* Mg₃Pd₄In₂ in #164: ML-r2SCAN average sound speed v_avg 2.21 km/s